Estimates from a network trained on simulations for real and hypothetical materials (not simulated directly):

BaCuScSeS2 in Cmcm; ML-r2SCAN+SOC; k-linear spin-splitting coefficient of the valence band: 0.0000 eV Å
monoclinic KSc(NH2)4 in C2/c, monoclinic; ML-r2SCAN+SOC; k-linear spin-splitting coefficient of the valence band: 0.0000 eV Å
monoclinic Na2Ca3Br8 in C2/m, monoclinic; ML-r2SCAN+SOC; k-linear spin-splitting coefficient of the valence band: 0.0000 eV Å
rhombohedral Rb4ZnP2 in R-3m, rhombohedral; ML-r2SCAN+SOC; k-linear spin-splitting coefficient of the valence band: 0.0000 eV Å
monoclinic C6H6O4 in P21/m, monoclinic; ML-r2SCAN+SOC; k-linear spin-splitting coefficient of the valence band: 0.0000 eV Å
monoclinic Ca3P3N7 in P2/c, monoclinic; ML-r2SCAN+SOC; k-linear spin-splitting coefficient of the valence band: 0.0000 eV Å
monoclinic C6H4N3LuO3Se in P21/c, monoclinic; ML-r2SCAN+SOC; k-linear spin-splitting coefficient of the valence band: 0.0000 eV Å
cubic Fr2SnI6 in Fm-3m, cubic; ML-r2SCAN+SOC; k-linear spin-splitting coefficient of the valence band: 0.0000 eV Å
monoclinic Er(IO3)3 in P21/c, monoclinic; ML-r2SCAN+SOC; k-linear spin-splitting coefficient of the valence band: 0.0000 eV Å
orthorhombic Cu2GeO4 in Pnma, orthorhombic; ML-r2SCAN+SOC; k-linear spin-splitting coefficient of the valence band: 0.0000 eV Å
Fr2NaInF6 in Fm-3m; ML-r2SCAN+SOC; k-linear spin-splitting coefficient of the valence band: 0.0000 eV Å
CdGa2Se4 in I-4; ML-r2SCAN+SOC; k-linear spin-splitting coefficient of the valence band: 0.0981 eV Å
BaGa2PbS6 in C2/c; ML-r2SCAN+SOC; k-linear spin-splitting coefficient of the valence band: 0.0000 eV Å
tetragonal LiTlUO4 in I4mm, tetragonal; ML-r2SCAN+SOC; k-linear spin-splitting coefficient of the valence band: 0.2502 eV Å
monoclinic Al2In2Se7 in P2/m, monoclinic; ML-r2SCAN+SOC; k-linear spin-splitting coefficient of the valence band: 0.0000 eV Å
monoclinic C11H9N3O2S in P21, monoclinic; ML-r2SCAN+SOC; k-linear spin-splitting coefficient of the valence band: 0.0330 eV Å
orthorhombic Na5NpN4 in Immm, orthorhombic; ML-r2SCAN+SOC; k-linear spin-splitting coefficient of the valence band: 0.0000 eV Å
rhombohedral RbInAl2Br8 in R-3, rhombohedral; ML-r2SCAN+SOC; k-linear spin-splitting coefficient of the valence band: 0.0000 eV Å
HfVO4F in C2/m; ML-r2SCAN+SOC; k-linear spin-splitting coefficient of the valence band: 0.0000 eV Å
orthorhombic ZnSnWO6 in Pbcn, orthorhombic; ML-r2SCAN+SOC; k-linear spin-splitting coefficient of the valence band: 0.0000 eV Å
orthorhombic Ag2HfF6 in Immm, orthorhombic; ML-r2SCAN+SOC; k-linear spin-splitting coefficient of the valence band: 0.0000 eV Å
monoclinic N7H5Cl2O2Re in P21/m, monoclinic; ML-r2SCAN+SOC; k-linear spin-splitting coefficient of the valence band: 0.0000 eV Å
triclinic Cr2P9H10C9O6 in P-1, triclinic; ML-r2SCAN+SOC; k-linear spin-splitting coefficient of the valence band: 0.0000 eV Å
monoclinic Ag5AsS4 in C2, monoclinic; ML-r2SCAN+SOC; k-linear spin-splitting coefficient of the valence band: 0.1204 eV Å